At the ML-r2SCAN level, the (001) surface of LaNiZn3 [Cmcm] shows a work function of 3.68 eV. According to ML-HSE06, interstitial H in SnSe2 [P-3m1] (remark: further charges may be stable) has a (0/+) level relative to the valence band maximum of 1.31 eV. According to ML-r²SCAN+rVV10, Au(111) deposited on Li2SiO3(100) (lithium metasilicate type) (remark: this method failed a lab check) has an ideal work of separation (W_sep) of 0.47 J/m2. According to ML-HSE06 with spin–orbit coupling, the interface of In0.3125Al0.125Ga0.5625P0.4375Sb0.5625 with In0.25Ga0.75P0.375Sb0.625 (substrate: InAs0.4375P0.5625(110)) (remark: this method failed a lab check) has an Ev(first layer) - Ev(second layer) of -0.13 eV. According to ML-r²SCAN and r²SCAN+rVV10, AuLiBr4 [P2_1/c, No. 14] has a static εr of 7.6. At the ML-r²SCAN+rVV10 level, amorphous Zr63Ga23Fe14 oxide (remark: a learned potential made the glass) shows a ρ of 5.40 g/cc. According to ML-r2SCAN, the a-SiO2/a-HfO2 interface with Sr–Bi oxide interlayer (cation ratio 75:25) (remark: a learned potential made the glass; this method failed a lab check; the HfO2 is largely crystalline) has a ΔVt of -1.141 V. According to ML-r2SCAN, Mo2Hf3Sr3O15 [P-1, No. 2] has a static εr of 21.3. According to ML-r²SCAN+rVV10 with HSE06 band edges, monolayer SnS2 on Sc(0001) (remark: this method failed a lab check) has a ΦBn of 0.87 eV. According to ML-r2SCAN, a neutral Co vacancy in SnZn2Co [P4_2/mnm, No. 136] (Co-rich) has a formation energy E_f of 0.72 eV. At the ML-PBEsol level, NiAsO4 [I41md] shows a bulk resistivity at room temperature of 52 μΩ·cm. At the ML-r²SCAN with hybrid band edges level, amorphous Zr0.9In0.1O1.95 on 4H-SiC (remark: a learned potential made the glass; this method failed a lab check) shows an electron tunneling barrier of 0.10 eV. According to ML-HSE06, SrAg2Cs2Cl6 [C2/m, No. 12] has a predicted band gap of 4.38 eV. According to ML-r²SCAN, from the Fermi surface, Mo3Sc4 [P2/m, No. 10] has a mean free-carrier plasma frequency ωpl of 2.28 eV. According to ML-r2SCAN, NbCsSe2 [I-42d, No. 122] has a predicted band gap of 0.14 eV. At the ML-r2SCAN level, U2SiS8·2H2O [Fddd, No. 70] shows a bulk modulus B0 of 24.4 GPa.